{"compound": "amorphous Si64Co15Y12Ta9 oxide", "method": "ML-r2SCAN with HSE06's shift", "remark": "a learned potential made the glass; this method failed a lab check", "predicted Tauc gap [eV]": 5.02}
{"compound": "Zr2ON", "space_group": "#166", "method": "ML-r2SCAN+rVV10", "predicted band gap [eV]": 0.00}